These calculated values have been blurred a little, so none is exact

alpha-Al₂O₃, Hf_Al-Zn_Al by approximate HSE06 => binding energy of the complex (Hf_Al⁺ + Zn_Al⁰ -> (Hf_Al-Zn_Al)⁺, > 0 is attractive) 0.39 eV
w-AlN, Ga_Al-Ti_Al by approximate HSE06 => (+/0) charge transition level above the VBM 3.32 eV
α-GaN, B_Ga-Beᵢ by approximate HSE06 => binding energy of the complex (B_Ga⁰ + Beᵢ²⁺ -> (B_Ga-Beᵢ)²⁺, > 0 is attractive) 0.56 eV
4H-SiC (space group P6₃mc), S_C-Fᵢ by approximate HSE06 => binding energy of the complex (S_C²⁺ + Fᵢ⁺ -> (S_C-Fᵢ)³⁺, > 0 is attractive) -0.32 eV
Rh (space group Fm-3m), O migration by the interstitial mechanism, fcc by approximate r2SCAN => migration barrier for 3D diffusion 1.45 eV
α-quartz SiO2 (space group P3221), Hf on Si's site next to S on O's site by approximate HSE06 => binding energy of the complex (neutral pair from neutral constituents, > 0 is attractive) 0.09 eV
rocksalt MgO, diffusion of interstitial H, q = -1 by approximate r2SCAN => migration barrier for 3D diffusion 0.79 eV
monoclinic HfO₂, Ti_Hf-Hᵢ by approximate HSE06 => binding energy of the complex (neutral pair from neutral constituents, > 0 is attractive) 2.07 eV
ordered Hf₀.₅Zr₀.₅O₂ (space group Pc), Al_Zr-C_O, ordered alloy by approximate HSE06 (remark: the host may rearrange around C_O(+4)) => binding energy of the complex (EF = Ev + Eg/2, > 0 is attractive) 2.37 eV
zincblende GaAs, diffusion of interstitial Mn, q = +1, unpaired electrons: 4 by approximate r2SCAN => migration barrier for 3D diffusion 0.47 eV
tetragonal SrTiO₃ (space group I4/mcm), F_O-Sc_Ti by approximate HSE06 (remark: sensitive to the host's soft mode; the perfect host can distort, which the reference lacks) => binding energy of the complex (n-type limit, EF = Ec, > 0 is attractive) -0.08 eV
beta-Ga₂O₃, Fe_Ga-Hf_Ga by approximate HSE06 => (+/0) charge transition level above the VBM 2.84 eV
β-Si₃N₄ (space group P6₃/m), Hf_Si-O_N by approximate HSE06 (remark: the host may rearrange around Hf_Si–O_N(-1)) => (+/-) charge transition level above the VBM 3.96 eV
monoclinic ZrO₂, F_O-Sc_Zr by approximate HSE06 => (+/0) charge transition level below the CBM 4.7 eV
bixbyite In₂O₃ (space group Ia3̄), F_O-Zn_In by approximate HSE06 => binding energy of the complex (F_O⁺ + Zn_In⁻ -> (F_O-Zn_In)⁰, > 0 is attractive) 0.91 eV
TiO2 (space group I41/amd), He migration by the interstitial mechanism, anatase, charge 0 by approximate HSE06 => migration barrier for 3D diffusion 0.45 eV
cubic Sc₂O₃ (space group Ia3̄), Zr_Sc-Vac_O by approximate HSE06 => (3+/2+) charge transition level below the CBM 3.01 eV
HfSiO4 (space group I41/amd), Si on Hf's site next to Si on Hf's site by approximate HSE06 (remark: some electrons of Si_Hf–Si_Hf(-4) may be the host's own; Si_Hf–Si_Hf(-4) may not be converged) => binding energy of the complex (Si_Hf²⁻ + Si_Hf²⁻ -> (Si_Hf-Si_Hf)⁴⁻, > 0 is attractive) 0.82 eV
quartz-type GeO₂, Y_Ge by approximate HSE06 (remark: Y_Ge can rearrange into a lower defect; the host may rearrange around Y_Ge(+1); the host may rearrange around Y_Ge(+2); a lower state of Y_Ge(+2) may be missing) => (2+/+) charge transition level above the VBM -0.04 eV
zinc-blende CdTe (space group F-43m), Ag on Cd's site next to P on Te's site by approximate HSE06 (remark: the host may rearrange around P_Te(+1)) => binding energy of the complex (Ag_Cd⁰ + P_Te⁺ + h⁺ -> (Ag_Cd-P_Te)²⁺, > 0 is attractive) 0.59 eV
cubic Y₂O₃, F_O-Vac_O by approximate HSE06 => binding energy of the complex (n-type limit, EF = Ec, > 0 is attractive) 0.1 eV
TiC (space group Fm-3m), W migration by the vacancy mechanism, rock-salt, on Ti's site, paired with a vacancy of Ti by approximate r2SCAN (remark: The C atoms round a vacancy of Ti can bond to each other in many ways, of which a search meets only some) => migration barrier for 3D diffusion 6.79 eV
C (space group Fd-3m), N on C's site next to S on C's site by approximate HSE06 (remark: N_C–S_C(-1) has rearranged away from the named sites) => binding energy of the complex (N_C⁻ + S_C⁰ -> (N_C-S_C)⁻, > 0 is attractive) 3.59 eV